Crystal & Space group & System & Theory & VBM depth below vacuum [eV] \\
\hline
monoclinic Mo$_5$O$_{14}$Br$_2$ (11$\bar{1}$) surface & #4 & - & ML-r2SCAN+rVV10 & 7.71 \\
monoclinic C$_4$H$_2$O$_4$N$_2$ (011) surface & #14 & - & ML-r2SCAN+rVV10 & 7.29 \\
orthorhombic bismuth ferrite (BiFeO$_3$) & #62 & (100) surface plane & ML-r2SCAN meta-GGA & 5.47 \\
monoclinic C$_{10}$H$_6$O$_6$ (31$\bar{1}$) surface & #15 & - & ML-r2SCAN+rVV10 & 6.15 \\
monoclinic TaNiO$_5$B (310) surface & #5 & - & ML-r2SCAN+U+rVV10 & 6.79 \\
orthorhombic Sn$_2$BaS$_5$ (001) surface & #62 & - & ML-r2SCAN+rVV10 & 5.91 \\
cubic MgK$_2$F$_4$ (110) surface & #227 & - & ML-r2SCAN+rVV10 & 7.01 \\
monoclinic Na$_2$Ca$_2$AlP$_3$O$_{12}$ (100) surface & #5 & - & ML-r2SCAN meta-GGA & 6.48 \\
orthorhombic Sc$_2$RbF$_7$ (110) surface & #65 & - & ML-r2SCAN meta-GGA & 8.80 \\
tetragonal CdCu$_2$SiTe$_4$ (102) surface & #121 & - & ML-r2SCAN+rVV10 & 5.01 \\
(110) monoclinic FeCoGe2O6 surface & No. 15 & - & ML-r2SCAN+U+rVV10 & 5.38 \\
triclinic ScNiNa$_2$O$_4$ (010) surface & #2 & - & ML-r2SCAN meta-GGA & 4.05 \\
tetragonal CuFr$_2$AsS$_4$ (100) surface & #82 & - & ML-r2SCAN meta-GGA & 4.66 \\
orthorhombic Hg$_2$CdS$_3$ (100) surface & #36 & - & ML-r2SCAN+rVV10 & 5.93 \\
trigonal Ca$_{11}$LiKO$_{10}$F$_4$ (0001) surface & #164 & - & ML-r2SCAN meta-GGA & 2.59 \\
orthorhombic AlCd$_2$AgS$_4$ (112) surface & #57 & - & ML-r2SCAN+rVV10 & 6.09 \\
orthorhombic BeMgBaTe$_3$ (001) surface & #63 & - & ML-r2SCAN meta-GGA & 4.99 \\
triclinic KY$_2$LiO$_4$ (11$\bar{2}$) surface & #1 & - & ML-r2SCAN+rVV10 & 4.28 \\
perovskite yttrium scandate (121) surface & - & - & ML-r2SCAN+U+rVV10 & 6.49 \\
orthorhombic AlHgON (010) surface & #26 & - & ML-r2SCAN+rVV10 & 5.71 \\
rhombohedral arsenic(III) sulfide (As$_2$S$_3$) & #166 & (0001) surface plane & ML-r2SCAN+rVV10 & 5.89 \\
orthorhombic SnCd$_2$Se$_3$ (010) surface & #36 & - & ML-r2SCAN+rVV10 & 5.37 \\
tetragonal MgHgSe$_2$ (110) surface & #122 & - & ML-r2SCAN+rVV10 & 6.12 \\
triclinic C$_{11}$H$_{16}$O$_5$ (001) surface & #2 & - & ML-r2SCAN+rVV10 & 5.35 \\
cubic rhodium trifluoride (RhF$_3$) & #204 & (100) surface plane & ML-r2SCAN+rVV10 & 7.55 \\
orthorhombic ScGeNbO$_6$ (001) surface & #61 & - & ML-r2SCAN+rVV10 & 7.74 \\
orthorhombic PtZn$_2$O$_4$ (001) surface & #74 & - & ML-r2SCAN+rVV10 & 5.74 \\
NiVSc2O6 & P21/c & (111) surface & ML-r2SCAN+U & 5.26 \\
monoclinic BaW$_2$O$_9$Se (10$\bar{2}$) surface & #4 & - & ML-r2SCAN meta-GGA & 7.40 \\
monoclinic CaSc$_4$HfAs$_6$Se$_{24}$ (010) surface & #8 & - & ML-r2SCAN meta-GGA & 5.76 \\
monoclinic C$_{19}$H$_{17}$BrO$_2$ (10$\bar{1}$) surface & #4 & - & ML-r2SCAN meta-GGA & 5.36 \\
orthorhombic Ag$_2$CaTe$_2$ (001) surface & #62 & - & ML-r2SCAN+rVV10 & 4.89 \\